Calculated results with some random noise added

According to approximate HSE06, substitutional Ti on the Hf site adjacent to substitutional Y on the Hf site (TiHf–YHf) in monoclinic HfO₂ has an E_b (positive if bound) for (Ti_Hf-Y_Hf)′′′ from Ti_Hf′′ + Y_Hf′ of -0.1 eV.

At the approximate HSE06 level, Ga on Hf's site next to Y on Hf's site in HfZrO4 (Pc) (an ordered alloy) (remark: the host may rearrange around Ga_Hf–Y_Hf(+2); the host may rearrange around Ga_Hf–Y_Hf(+1)) shows an ε(+2/+1) − E_v of 0.28 eV.